{"formula": "glassy Al₀.₇₂Ga₀.₂₈O₀.₉₈N₀.₃₅", "xc": "an ML model of a learned potential", "density [g/cm3]": 3.40}